Estimates for ideal, clean interfaces

Calculations on B2 PrMg (100)/tetragonal BaSrTi2O6 (100) [perovskite (110)] with ML-predicted r2SCAN+rVV10 (remark: this method failed a lab check: work of separation) yield a work of separation per unit area of 2.01 J m-2.
With ML-predicted r2SCAN+rVV10, we obtain for P63/mmc Re(0001) on R-3m CuAlO2(01-12) (remark: this method failed a lab check: work of separation) a work of separation per unit area of 1.51 J m-2.
Calculations on cubic HfN (100)/cubic ZnS (110) with ML-predicted r2SCAN+rVV10 (remark: this method failed a lab check: work of separation) yield a work of separation per unit area of 1.19 J m-2.
With ML-predicted r2SCAN+rVV10, we obtain for 1T-PtTe2 (0001)/hexagonal Pt2Ge (10-10) a work of separation per unit area of 1.32 J m-2.
Calculations on cubic C (100)/matlockite-type PbBrF (001) with ML-predicted r2SCAN+rVV10 yield a work of separation per unit area of 0.46 J m-2.
With ML-predicted r2SCAN+rVV10, we obtain for CsCl-type PrCd (100)/hexagonal Ti2AlC (0001) a work of separation per unit area of 2.72 J m-2.
Calculations on monoclinic Nb2Se (001)/tetragonal CuAu (110) with ML-predicted r2SCAN+rVV10 yield a work of separation per unit area of 1.51 J m-2.
With ML-predicted r2SCAN+rVV10, we obtain for rock-salt KF (100)/α-SrTa2O6 (001) a work of separation per unit area of 0.79 J m-2.
Calculations on cubic YB12 (110)/rhombohedral Ba3W2O9 (01-12) with ML-predicted r2SCAN+rVV10 (remark: this method failed a lab check: work of separation) yield a work of separation per unit area of 1.19 J m-2.
With ML-predicted r2SCAN+rVV10, we obtain for L21 Co2FeAl (111)/body-centered tetragonal In (001) a work of separation per unit area of 2.49 J m-2.
Calculations on hexagonal Sc5Ge3 (0001)/wurtz-stannite Cu2CdSiSe4 (010) with ML-predicted r2SCAN+rVV10 (remark: this method failed a lab check: work of separation) yield a work of separation per unit area of 1.87 J m-2.
Calculations on tetragonal ZnGeAs2 (110)/trigonal BeF2 (10-11) with ML-predicted r2SCAN+rVV10 yield a work of separation per unit area of 0.38 J m-2.
Calculations on fcc Pd (100)/orthorhombic Pt3Ge2 (100) with ML-predicted r2SCAN+rVV10 yield a work of separation per unit area of 3.44 J m-2.
Calculations on P21/c Ba3As14(010) on Pm-3m UO3(110) with ML-predicted r2SCAN+rVV10 yield a work of separation per unit area of 0.64 J m-2.
With ML-predicted r2SCAN+rVV10, we obtain for HfN (110) (rock salt structure) covered by Al3Sc (111) (remark: this method has passed no lab check, and failed one on pairs that react) an interface separation energy of 3.11 J m-2.
With ML-predicted r2SCAN+rVV10, we obtain for tetragonal Ba3SiO5 (112)/rhombohedral RbSmO2 (10-14) a work of separation per unit area of 0.59 J m-2.